Formula; Symmetry; Method; Resistivity–mean free path product along the best axis [×10⁻¹⁶ Ω m²]
tetragonal Al8RhIr2; P4/mmm; ML-DFT (r2SCAN); 12.1
La2MoIr4Ge3; P-4m2; ML-DFT (r2SCAN); 22.6
rhombohedral Sn3Cu2Pd; R-3c; ML-DFT (r2SCAN); 9.9
trigonal Ag2La8Sr4Ge3C18; P3; ML-DFT (r2SCAN); 37.7
YSc2S; Cmcm; ML-r2SCAN+rVV10; 16.7
hexagonal Cr4La18Si9P6N2; P-6m2; ML-DFT (r2SCAN); 49.4
Sr3Pt4Cd7; C2/m; ML-DFT (r2SCAN); 15.3
trigonal Pt7In2Al2CaO; P-3; ML-DFT (r2SCAN); 16.2
tetragonal Sn3Zr12P; P-4m2; ML-DFT (r2SCAN); 15.9
trigonal Sc4Se2F3; P-3m1; ML-r2SCAN+rVV10; 17.7
monoclinic SnGa4Pd4; C2/m; ML-DFT (r2SCAN); 10.8
tetragonal GaTi2Mg6La12Sr3; P4/mmm; ML-DFT (r2SCAN); 32.2
SrRhPt; P4/nmm; ML-r2SCAN+rVV10; 11.8
Ag2AlSi; P21/m; ML-DFT (r2SCAN); 12.3
monoclinic OsCa3C4; C2/m; ML-DFT (r2SCAN); 98
La2AlCo10Sn3Ge2; Pm; ML-DFT (r2SCAN); 22.1
Nb8CuSi2Sb4; I-42m; ML-DFT (r2SCAN); 19.9
orthorhombic YSb4Al; Pmma; ML-DFT (r2SCAN); 30.9
tetragonal ordered Y3Al0.5Ga1.5FeSi6; P4/mmm; ML-DFT (r2SCAN); 22.0
CaNiGa4; Cmcm; ML-DFT (r2SCAN); 10.3
Ag3Sr2Pt3In; Amm2; ML-DFT (r2SCAN); 16.0
monoclinic BiPdAs2; C2/m; ML-DFT (r2SCAN); 11.6
monoclinic ordered TiIn0.4Ga0.6Ag; Cm; ML-DFT (r2SCAN); 24.5
monoclinic In4Mg2La9Li5; C2/m; ML-DFT (r2SCAN); 32.1